- Ni2PTe2 (2L): ML-r²SCAN+rVV10 (remark: this method failed a lab check) reversible work of separation per unit interface area 0.361 J m-2
- (10-11) rhombohedral Cd2Sr3P2Se2 surface (space group R-3m, #166): ML-r2SCAN meta-GGA VBM depth below vacuum 3.89 eV
- Cd(OH)2 (2L): ML-r²SCAN+rVV10 (remark: this method failed a lab check) reversible work of separation per unit interface area 0.549 J m-2
- CaAu5 on Si(111), with segregated Ga: ML-r2SCAN meta-GGA interfacial energy γ 0.16 J m-2
- Sc2MgBi (space group P4/mmm), (101) surface: ML-DFT (PBEsol) γ_surf 0.96 J m-2
- rhombohedral K4GePd6S10 (space group R-3m, #166): ML-r2SCAN meta-GGA clamped-ion permittivity ε_∞ computed with the r2SCAN functional 6.50
- amorphous SiScMgON (29.8 at.% Si, 3.6 at.% Sc, 2.9 at.% Mg, 55.4 at.% O and 8.3 at.% N): ML-r2SCAN meta-GGA (remark: a learned potential made the glass) ΔE_f -2.69 eV atom⁻¹
- Zn(0001) deposited on GeO2(101) (rutile structure): ML-r²SCAN+rVV10 (remark: this method failed a lab check) interfacial cleavage energy 0.80 J m-2
- tetragonal Zn2As3PO12 (space group P-42m, #111): ML-r²SCAN+U and HSE06 static relative permittivity 8.6
- amorphous Ta93Ge7 oxynitride with 42% N: ML-r²SCAN+rVV10 (remark: a learned potential made the glass) density 8.51 g/cm^3
- Zn2SiO4(11-20)/RbLaO2(10-11): ML-r²SCAN+rVV10 with HSE06 band edges valence band offset E_v(film) − E_v(substrate) -1.67 eV
- triclinic Ag8TaScSeS7 (space group P1, #1): ML-r2SCAN meta-GGA static relative permittivity 10.1
- cubic In4Pt4Ba3 (space group I-43m, #217): ML-r2SCAN meta-GGA Drude plasma energy ħΩ_p 2.67 eV
- amorphous SiTiON (31.7 at.% Si, 3.1 at.% Ti, 56 at.% O and 9.1 at.% N): ML-r2SCAN meta-GGA (remark: a learned potential made the glass) ΔE_f -2.61 eV atom⁻¹
- amorphous boron titanium oxide (Ti/(B+Ti) = 0.1): ML-r²SCAN+rVV10 (remark: a learned potential made the glass) energy of formation -2.64 eV atom⁻¹
- In0.5Ga0.5As/GaP0.375Sb0.625 on AlAs0.77Sb0.23(110): ML-HSE06+SOC (remark: this method failed a lab check) conduction band offset E_c(second layer) − E_c(first layer) 0.60 eV
- hexagonal V4Ca3 (space group P-6m2, #187): ML-r2SCAN meta-GGA estimated band-gap energy 0.00 eV
- Sr4Ta2O9 (space group P-3c1), C on O's site: ML-DD-RSH-CAM (remark: further charges may be stable) acceptor ionization energy (0/-1) 4.57 eV
- MnB2S4 (space group Fd-3m), B and Mn on each other's sites, charge: 0: ML-r2SCAN meta-GGA ΔE for site exchange of a nearby atom pair 2.23 eV
- In0.1875Ga0.8125As0.1875P0.8125/AlP on In0.125Ga0.875As(001): ML-HSE06+SOC (remark: this method failed a lab check) valence band offset E_v(first layer) − E_v(second layer) 0.58 eV
- monoclinic Be6W2Sn3Hf (space group C2, #5): ML-r2SCAN meta-GGA formation energy per atom 0.00 eV atom⁻¹
- (1 0 1) tetragonal CdSrI4 surface (space group I41/amd, #141): ML-r²SCAN+rVV10 VBM depth below vacuum 6.61 eV
- monoclinic Sc4S3 (space group Pm, #6): ML-DFT (PBEsol) shear modulus μ 56 GPa
- amorphous SiO0.8N0.8 on single-layer WSe2: ML-r²SCAN with hybrid band edges (remark: a learned potential made the glass; this method failed a lab check) electron injection barrier 1.75 eV